Output of a DFT surrogate (not first-principles results):

Calculations on the H interstitial in Pb4ZrTi3O12 in I4mm (growth conditions giving the lowest defect formation energy) with ML-r²SCAN with HSE06 band edges (remark: further charges may be stable) yield a defect formation energy at the valence band maximum (q = +1) of -1.01 eV.

With ML-r²SCAN + SOC, we obtain for Ca6TiBi2O11 in P-1 a k-linear conduction-band spin-splitting coefficient of 0.0000 eV Å.